LaRuCo(120) surface [Imma]
functional: ML-r2SCAN
surface energy: 1.22 J/m²

Sr6Zr2WAu9 [R-3m], (02-21) surface
functional: ML-r2SCAN
surface energy: 0.74 J/m²

Ag2MgSiTe4(110) surface [I-4]
functional: ML-r2SCAN+rVV10
surface energy: 0.52 J/m²

BaPd3Ti2(111) surface [Cmmm]
functional: ML-r2SCAN
surface energy: 1.02 J/m²

MoOsB4(11-28) surface [P-6m2]
functional: ML-r2SCAN
surface energy: 3.12 J/m²

Hf2TiTe4(010) surface [C2/m]
functional: ML-r2SCAN+rVV10
surface energy: 0.77 J/m²

HgPbBi2(100) surface [I-42d]
functional: ML-r2SCAN+rVV10
surface energy: 0.37 J/m²

Sr2GaSnTaON2(001) surface [P4/nmm]
functional: ML-r2SCAN
surface energy: 0.53 J/m²